# Predictions of a model fitted to DFT for materials that may not exist (not simulated directly)

When In0.125Ga0.875As0.1875P0.8125/AlAs on InP(001) is calculated with ML-HSE06+SOC (remark: this method failed a lab check), the conduction band lineup (AlAs measured from In$_{0.125}$Ga$_{0.875}$As$_{0.1875}$P$_{0.8125}$) is 0.1 eV. We ran ML-r²SCAN with hybrid band edges on the a-ScO$_{0.91}$N$_{0.39}$/InGaP$_2$ interface (remark: a learned potential made the glass; this method failed a lab check) and found that its conduction band offset (barrier for electrons) is 1.3 eV. When the (111) facet of Bi$_2$PO$_4$ (Fddd) is calculated with ML-DFT (r2SCAN), the surface energy γ is 0.1 J/m^2. When Ac$_2$Si$_2$O$_7$ (P-1) is calculated with ML-DFT (r2SCAN), the ε(0) is 14.